ML estimates for possibly hypothetical materials (not calculations)

Calculations on Ca0.5Pb0.5ZrO3/Ba0.5Ca0.5Zr0.75Ge0.25O3 on NdGaO3(001) with an ML model of a dielectric-dependent hybrid + spin-orbit coupling (remark: this method failed a lab check) yield a band offset VBM(Ca0.5Pb0.5ZrO3) − VBM(Ba0.5Ca0.5Zr0.75Ge0.25O3) of 1.6 eV.
Calculations on the interface of K0.5Na0.5SbO3 with BaTiO3, (001) orientation, at the in-plane lattice constant of BaSn0.5Ti0.5O3 with an ML model of a dielectric-dependent hybrid + spin-orbit coupling (remark: this method failed a lab check) yield a band offset VBM(K0.5Na0.5SbO3) − VBM(BaTiO3) of -0.6 eV.
With an ML model of a dielectric-dependent hybrid + spin-orbit coupling, we obtain for the interface of BiScO3 with SrGeO3, (001) orientation, at the in-plane lattice constant of SrTiO3 (remark: this method failed a lab check) a band offset VBM(BiScO3) − VBM(SrGeO3) of 0.9 eV.
With an ML model of a dielectric-dependent hybrid + spin-orbit coupling, we obtain for the interface of Ba0.5Sr0.5TiO3 with SrZr0.25Hf0.75O3, (001) orientation, at the in-plane lattice constant of SrZr0.5Sn0.5O3 (remark: this method failed a lab check) a band offset VBM(Ba0.5Sr0.5TiO3) − VBM(SrZr0.25Hf0.75O3) of 0.9 eV.
Calculations on the interface of β-AlIn0.25Ga0.75O3 with β-Al1.5Ga0.5O3, (001) orientation, at the in-plane lattice constant of β-Ga2O3 with an ML model of a dielectric-dependent hybrid + spin-orbit coupling (remark: this method failed a lab check) yield a band offset VBM(β-AlIn0.25Ga0.75O3) − VBM(β-Al1.5Ga0.5O3) of 0.2 eV.
Calculations on the interface of PbZr0.25Sn0.75O3 with YInO3, (001) orientation, at the in-plane lattice constant of SrTiO3 with an ML model of a dielectric-dependent hybrid + spin-orbit coupling (remark: this method failed a lab check) yield a band offset VBM(PbZr0.25Sn0.75O3) − VBM(YInO3) of 0.5 eV.
Calculations on β-In0.25Ga1.75O3/β-Al0.75Ga1.25O3 on β-Al0.75In0.25GaO3(010) with an ML model of a dielectric-dependent hybrid + spin-orbit coupling (remark: this method failed a lab check) yield a band offset VBM(β-In0.25Ga1.75O3) − VBM(β-Al0.75Ga1.25O3) of -0.1 eV.
With an ML model of a dielectric-dependent hybrid + spin-orbit coupling, we obtain for the interface of PbZrO3 with LaAl0.75Sc0.25O3, (001) orientation, at the in-plane lattice constant of NdScO3 (remark: this method failed a lab check) a band offset VBM(PbZrO3) − VBM(LaAl0.75Sc0.25O3) of 0.9 eV.
Calculations on the interface of SrZrO3 with PbTiO3, (001) orientation, at the in-plane lattice constant of BaSn0.5Ge0.5O3 with an ML model of a dielectric-dependent hybrid + spin-orbit coupling (remark: this method failed a lab check) yield a band offset VBM(SrZrO3) − VBM(PbTiO3) of -1.5 eV.
Calculations on the interface of PbTiO3 with Sr0.5Pb0.5SnO3, (001) orientation, at the in-plane lattice constant of KTaO3 with an ML model of a dielectric-dependent hybrid + spin-orbit coupling (remark: this method failed a lab check) yield a band offset VBM(PbTiO3) − VBM(Sr0.5Pb0.5SnO3) of 0.6 eV.
With an ML model of a dielectric-dependent hybrid + spin-orbit coupling, we obtain for the interface of BaHf0.25Sn0.75O3 with BaSnO3, (001) orientation, at the in-plane lattice constant of Ca0.5Pb0.5HfO3 (remark: this method failed a lab check) a band offset VBM(BaHf0.25Sn0.75O3) − VBM(BaSnO3) of 0.1 eV.
Calculations on the interface of Sr0.5Pb0.5Hf0.5Ti0.5O3 with Ba0.5Pb0.5ZrO3, (001) orientation, at the in-plane lattice constant of NdScO3 with an ML model of a dielectric-dependent hybrid + spin-orbit coupling (remark: this method failed a lab check) yield a band offset VBM(Sr0.5Pb0.5Hf0.5Ti0.5O3) − VBM(Ba0.5Pb0.5ZrO3) of 0.2 eV.